Estimates, from a fitted model

Each compound, then its ML-estimated E_g [eV]
S0.2Te0.8: 0.67
CsTb2LiSe4: 2.60
NaYb2HoSe5: 1.58
AuSi2: 0.85
NaTbWO5: 3.62
AgGeLaSe4: 1.93
NaRu3(BiO3)4: 0.51
OsAsSe: 0.99
Li2HfMo3O12: 3.61
CsZnAsSe3: 1.95
Al0.05In0.95P (F-43m, no. 216): 1.49
Pb0.79Sn0.21Se: 0.05
Rb2AgBiCl6: 2.67
Cu3NbSe0.7O3.3: 2.01
Na2SiB4O9: 6.22
In4Se7Pb: 1.68
Pr3Si2ClO8: 5.91
SnBiO3: 2.43
Ba3Cu3S10Zr2: 1.34
Rb2LiVSe4: 1.66
Rb2Sn(GeS3)2: 2.51
BiS0.75BrO0.25: 1.85
Eu0.99Sm0.01O (Fm-3m, no. 225): 1.04
Na2GeMoO6 (R3): 3.65
Al0.9Hg0.06Sb0.94Te0.1: 1.36
Sc3P5S4O4: 1.95
KAl0.23Te1.77O6: 1.99
Si3P3Os: 1.69
Cs2SnP2: 1.69
Nd25GaO39: 5.01
CoNiGe3S3: 0.45
Sr3CdO4: 3.52